Surrogate-model predictions

We ran ML-predicted HSE06 on Ba on Zn's site next to Be on Zn's site in wurtzite ZnO (remark: shallow levels aren't counted) and found that its +1/0 ionization level above the VBM is 0.32 eV.